Predictions of a model fitted to DFT for known or invented materials (not first-principles results).

* tetragonal LaPt2ZnGe (space group I-4m2, no. 119), Ge–Zn antisite pair, charge: 0: ML-r2SCAN energy to exchange two nearby atoms 0.1 eV
* monoclinic Cu4Sc3Te6 (space group C2/m, no. 12), Sc–Cu antisite pair, charge: 0: ML-r2SCAN+rVV10 energy to exchange two nearby atoms 1.9 eV
* tetragonal ZrSiO4 (space group I41/a, no. 88), Si–Zr antisite pair, charge: 0: ML-r2SCAN energy to exchange two nearby atoms 6.1 eV
* rhombohedral La6In2Sn9Rh6 (space group R3m, no. 160), Sn–La antisite pair, charge: 0: ML-r2SCAN energy to exchange two nearby atoms 1.6 eV
* Ti4AlC2Se (space group P-6m2), Se and C on each other's sites, charge: 0: ML-r2SCAN energy to exchange two nearby atoms 3.2 eV
* trigonal V6Au2Al2C3 (space group P-3m1, no. 164), V–C antisite pair, charge: 0: ML-r2SCAN energy to exchange two nearby atoms 4.4 eV
* monoclinic YNp2Rh3S9 (space group P21/m, no. 11), Rh–Np antisite pair, charge: 0: ML-r2SCAN energy to exchange two nearby atoms 2.4 eV
* HgS (space group F-43m), Hg and S on each other's sites, charge: 0: ML-r2SCAN+rVV10 energy to exchange two nearby atoms 2.9 eV